Surrogate-model predictions for known or invented materials.

With ML-r2SCAN+rVV10, we obtain for NiSb2(010) deposited on HfB2(10-11) (remark: this method failed a lab check) an ideal work of separation (W_sep) of 1.84 J/m^2. Calculations on In(101) deposited on AlAs(110) with ML-r2SCAN+rVV10 (remark: this method failed a lab check) yield an ideal work of separation (W_sep) of 0.74 J/m^2. With ML-r2SCAN+rVV10, we obtain for AuSn4(010) deposited on SrTl(111) (remark: this method failed a lab check) an ideal work of separation (W_sep) of 1.44 J/m^2. With ML-r2SCAN+rVV10, we obtain for Fm-3m Cu(100) on R-3m YOF(0001) (remark: this method failed a lab check) an ideal work of separation (W_sep) of 0.48 J/m^2. With ML-r2SCAN+rVV10, we obtain for Fm-3m BaF2(111) on P63/mmc Pt2Si3(0001) (remark: this method failed a lab check) an ideal work of separation (W_sep) of 0.95 J/m^2. Calculations on Ru5Si3(100) deposited on Cs(111) with ML-r2SCAN+rVV10 (remark: this method failed a lab check) yield an ideal work of separation (W_sep) of 1.46 J/m^2. Calculations on Ta2O5(100) deposited on InGaZnO4(11-20), fit 2 with ML-r2SCAN+rVV10 (remark: this method failed a lab check) yield an ideal work of separation (W_sep) of 1.21 J/m^2. With ML-r2SCAN+rVV10, we obtain for P63mc InN(11-20) on F-43m InP(110), fit 2 (remark: this method failed a lab check) an ideal work of separation (W_sep) of 1.25 J/m^2. With ML-r2SCAN+rVV10, we obtain for Ag3Sn(001) deposited on KCl(100) (remark: this method failed a lab check) an ideal work of separation (W_sep) of 0.32 J/m^2. Calculations on cubic CdSe(110) deposited on MoSe2(0001) with ML-r2SCAN+rVV10 (remark: this method failed a lab check) yield an ideal work of separation (W_sep) of 0.23 J/m^2. With ML-r2SCAN+rVV10, we obtain for Na(100) deposited on BaZrO3(100), fit 2 (remark: this method failed a lab check) an ideal work of separation (W_sep) of 0.80 J/m^2. Calculations on KI(110) deposited on KErS2(10-14) with ML-r2SCAN+rVV10 (remark: this method failed a lab check) yield an ideal work of separation (W_sep) of 0.31 J/m^2.